Estimated by a model fitted to DFT

Task: estimate the ML-predicted hybrid DFT (HSE06) result for strontium incorporated on the hafnium sublattice paired with the fluorine interstitial in hafnium dioxide (Pca2₁).
Answer: complex binding energy (Sr_{Hf}⁰ + Fᵢ⁻ → (Sr_{Hf}–Fᵢ)⁻, positive if bound) 1.84 eV

Q: What does ML-estimated hybrid DFT (HSE06) give for beryllium incorporated on the silicon sublattice paired with tin incorporated on the silicon sublattice in 3C-silicon carbide (remark: shallow levels aren't counted)?
A: The (0/-) thermodynamic transition level above the valence band edge is 0.48 eV.